a-Ga18Al4Te78; ML-r2SCAN with HSE06's shift (remark: a learned potential made the glass; this method failed a lab check); predicted Tauc gap 0.69 eV
MgPt2AuO6 in Cmmm; ML-r2SCAN meta-GGA; formation energy per atom -0.96 eV/atom
amorphous Sb38As19Te43; ML-r2SCAN meta-GGA (remark: a learned potential made the glass); total dielectric constant (electronic + ionic) 41.8
Ir3Ag2Ga in P63/mmc, (10-12) facet; ML-r2SCAN meta-GGA; work function φ 4.73 eV
BaMgBeTe3 in P-1, temperature: 300; ML-r2SCAN meta-GGA; isotope-pure κ_ph at T = 300 K, averaged over directions (BTE, r2SCAN) 0.91 W/(m·K)
Ru(11-20) contact to α-In2Se3 monolayer (tetrahedral In down); ML-r2SCAN+rVV10; unrelaxed work of separation W_sep 4.91 J/m²
LaRhZn4 in F-43m, zinc monovacancy (VZn), optimal growth conditions for forming the defect; ML-r2SCAN with HSE06 band edges (remark: further charges may be stable); ΔH_f (E_F = E_VBM + E_g/2) 0.22 eV
Be2GaCuGe3Bi2Te3 in P3, (01-11) facet; ML-RPBE; RPBE adsorption energy of H -0.05 eV
Ba2PbSe4 in Pbam, (101) facet; ML-r2SCAN meta-GGA; surface energy γ 0.31 J/m²
film of CrN(100) on hexagonal BN(0001); ML-r2SCAN+rVV10 (remark: this method failed a lab check); work of separation W_sep 0.52 J/m²
BaIr2P2 in C2/c; ML-r2SCAN meta-GGA; formation energy per atom -0.99 eV/atom
VP/ZnO(0001) interface; ML-r2SCAN with HSE06 band edges (remark: this method failed a lab check); electron Schottky barrier -0.28 eV
ScRhPtIn in I-4m2; ML-r2SCAN+rVV10; predicted energy gap 0.00 eV
V5Fe2Te2 in Cmcm, (010) facet; ML-r2SCAN+rVV10; work function φ 4.23 eV
CdB2GeN4 in I-42m; ML-r2SCAN meta-GGA; static dielectric constant 12.1
SrSnO3–NaSbO3 heterointerface, coherently strained to (001)-oriented PbSnO3; an ML model of a dielectric-dependent hybrid + spin-orbit coupling (remark: this method failed a lab check); hole barrier from SrSnO3 into NaSbO3 -0.14 eV